Approximate values from a learned model for materials that may not exist (not calculations):

We ran ML-DFT-r2SCAN on the (211) surface of TmP (Pnma) and found that its vacuum work function is 3.7 eV.
We ran ML-DFT-r2SCAN on a (102)-oriented surface of Zr₁₆Ca₃BaC₁₂N₈ (P4/nmm, No. 129) and found that its vacuum work function is 3.1 eV.
When a (010)-oriented surface of ZnBa₂Si (Amm2, No. 38) is calculated with ML-DFT-r2SCAN, the vacuum work function is 2.1 eV.
When a (101̄0)-oriented surface of CuPdBa₂ (P3̄m1, No. 164) is calculated with ML-DFT-r2SCAN, the vacuum work function is 2.0 eV.
We ran ML-DFT-r2SCAN on a (013)-oriented surface of SnZn₃Zr₂ (Fmmm, No. 69) and found that its vacuum work function is 4.2 eV.
We ran ML-r2SCAN+rVV10 on a (101)-oriented surface of CuPt₂Ti (P4/mmm, No. 123) and found that its vacuum work function is 4.7 eV.
We ran ML-DFT-r2SCAN on a (013)-oriented surface of GaLu₂Ge₂ (Immm, No. 71) and found that its vacuum work function is 3.9 eV.
We ran ML-DFT-r2SCAN on a (013)-oriented surface of PdNi₂ (Immm, No. 71) and found that its vacuum work function is 4.7 eV.
When a (100)-oriented surface of Zn₂₄Mg₄₈CaSr₇ (P2/m, No. 10) is calculated with ML-r2SCAN+rVV10, the vacuum work function is 3.5 eV.
We ran ML-DFT-r2SCAN on a (012)-oriented surface of PtPd₂B (Pmmn, No. 59) and found that its vacuum work function is 5.1 eV.
When the (111) surface of SrSc4O6 (Cmcm) is calculated with ML-DFT-r2SCAN, the vacuum work function is 2.9 eV.
When a (112̄0)-oriented surface of Ta₈PtC₄S₈ (R3̄m, No. 166) is calculated with ML-DFT-r2SCAN, the vacuum work function is 4.8 eV.
When a (101)-oriented surface of SnIn₂NiTe (P4/mmm, No. 123) is calculated with ML-r2SCAN+rVV10, the vacuum work function is 4.3 eV.
When a (112̄2)-oriented surface of Sc₃LaZr₅ (P6₃/mcm, No. 193) is calculated with ML-DFT-r2SCAN, the vacuum work function is 3.4 eV.
When a (111)-oriented surface of In₃O (P2/m, No. 10) is calculated with ML-r2SCAN+rVV10, the vacuum work function is 4.0 eV.
When a (001)-oriented surface of Mn₃Co₄ (Immm, No. 71) is calculated with ML-DFT-r2SCAN, the vacuum work function is 4.0 eV.
We ran ML-DFT-r2SCAN on the (100) surface of Sc5Ti9Nb9Ga2Sb8 (Cmce) and found that its vacuum work function is 3.9 eV.
We ran ML-DFT-r2SCAN on a (011̄5)-oriented surface of OsWTa₃ (R3̄m, No. 166) and found that its vacuum work function is 4.5 eV.
When the (01-1) surface of Ti4TaNb (P-1) is calculated with ML-DFT-r2SCAN, the vacuum work function is 4.1 eV.
We ran ML-DFT-r2SCAN on the (10-10) surface of Mn2AlP (P63/mmc) and found that its vacuum work function is 4.5 eV.
We ran ML-DFT-r2SCAN on a (210)-oriented surface of TcTa₃ (P4/mmm, No. 123) and found that its vacuum work function is 4.1 eV.
We ran ML-DFT-r2SCAN on a (131)-oriented surface of IrIn₃Sc₄S₇ (Cmmm, No. 65) and found that its vacuum work function is 4.1 eV.
When the (312) surface of Zn (I41/a) is calculated with ML-DFT-r2SCAN, the vacuum work function is 4.2 eV.
We ran ML-DFT-r2SCAN on a (100)-oriented surface of Ni₁₂Ti₃Sc (Im3̄m, No. 229) and found that its vacuum work function is 4.3 eV.